Source of all values: a machine-learned model estimating the named method's output, not calculations or measurements. Some random noise has been added.

In the case of interstitial Hf adjacent to interstitial Hf in SiGe, ordered as zinc blende (the real alloy is random), the defect binding energy (pair and separate parts all uncharged, positive means bound) from ML-estimated HSE06 is 1.6 eV.
For the dopant-decorated vacancy Se2GaV in germanium, the total association energy (energy released when the vacancy and all dopants come together, all species neutral) expected from ML-estimated HSE06 is about 4.6 eV.
Entry for Rh(111) bonded to PdCoO2(01-12) (delafossite structure) with 8.7 atoms of Mg per square nanometre in between (remark: this method has passed no lab check, and failed one on pairs that react): ML-estimated r2SCAN+rVV10 relaxed separation energy per unit area = 1.8 J/m².
ML-estimated HSE06 | an extra Co atom between lattice sites and interstitial Pt side by side in 4H-SiC (remark: all defects neutral) | defect-pair binding energy | 2.63 eV
Property: interface segregation energy (lowest-energy interface site minus semiconductor bulk site); system: one Sb atom in place of a host Si atom at an interface site in the CaGe2 (CaSi2 type)/Si(111) stack (remark: an idealized interface); ML-estimated r2SCAN value: -0.8 eV.
Next is the W(110)-on-TaN-ended Ta2N(10-11) (ε-Fe2N structure) interface carrying 10.6 atoms of Cl per square nanometre (remark: not checked against measurements), where ML-estimated r2SCAN puts the impurity-modified work of separation at about 0.9 J/m2.
For reference, the ML-estimated r2SCAN work of separation after relaxation for the RuAl(110)-on-tungsten carbide-type MoC(10-10) interface carrying B at a coverage of 3/4 ML (remark: not checked against measurements) is 3.2 J/m².
Within ML-estimated r2SCAN, the segregation energy (best interface site versus semiconductor bulk, negative values favour pile-up) for substitutional Ga on the Si site where TiGa3 (relaxed from COD 1533859) meets Si(001) (remark: an idealized interface) comes to -1.1 eV.
For tetragonal SrTiO3 with the Sr monovacancy sitting right next to the Y-on-Ti substitution, the ML-estimated HSE06 neutral-state binding energy is -0.5 eV.
Our ML-estimated r2SCAN estimate of the relaxed work of separation for In(101) deposited over 1/2 ML of O on Ta-ended Ta2N(0001) (ε-Fe2N structure) (remark: not checked against measurements) is 1.29 J/m2.
The table lists the ML-estimated r2SCAN+rVV10 relaxed separation energy per unit area for Pb-ended tetragonal perovskite-type PbTiO3(100) covered first with 2/3 ML of C and then with Re(0001) (remark: this method failed a lab check: a work of adhesion's change between two substrates) as 0.96 J/m2.
Next is WS2 (P63/mmc) with the Co_i defect sitting right next to a single Cl atom replacing S, where ML-estimated HSE06 puts the neutral-pair binding energy (positive when the pair is more stable than its separate neutral parts) at 0.0 eV.
Modelling Al at an interstitial site with Mg on the B sublattice as its nearest neighbour in BAs (F-43m) with ML-estimated HSE06, one finds that the pair binding energy (energy of the isolated neutral defects minus that of the neutral pair) is 2.3 eV.
We consider interstitial N at the junction of amorphous Al0.6Si0.4O1.7 and Si(001) (remark: an idealized interface; a learned potential made the glass), for which the ML-estimated r2SCAN bulk-to-interface transfer energy (dopant energy at the best interface site minus that in the semiconductor) is about -1.66 eV.
The best-site segregation energy that ML-estimated r2SCAN assigns to an interface between Ti5Sn3 (relaxed from COD 1541129) and Si(111) containing interstitial Na (remark: an idealized interface) is about -0.9 eV.
The table lists the ML-estimated r2SCAN relaxed separation work (lower of the values for leaving the impurity on the film or on the substrate) for the Pt(111)/rutile-type RuO2(110) junction incorporating 14.0 atoms of C per square nanometre (remark: not checked against measurements) as 1.66 J/m2.
When the Re-on-Si substitution in the first coordination shell of N on a host lattice site in Si (Fd-3m) (remark: all defects neutral) is treated with ML-estimated HSE06, the pair binding energy is about 2.27 eV.
